Estimates for ideal, clean interfaces

Q: What does surrogate r2SCAN+rVV10 give for Cd(0001)/BeAl2O4(100) (remark: this method failed a lab check: a work of adhesion's change between two substrates)?
A: The W_sep is 1.1 J/m^2.

Task: estimate the surrogate r2SCAN+rVV10 result for orthorhombic Pd3S(110) deposited on cubic Li2S(110) (remark: this method failed a lab check: work of separation).
Answer: W_sep 1.1 J/m^2

Task: estimate the surrogate r2SCAN+rVV10 result for cubic ThRh3(100) deposited on tetragonal SnO(001) (remark: this method failed a lab check: work of separation).
Answer: W_sep 2.4 J/m^2

Task: estimate the surrogate r2SCAN+rVV10 result for Cmcm YSi(010) on R-3m KLaS2(0001) (remark: this method failed a lab check: work of separation).
Answer: W_sep 0.3 J/m^2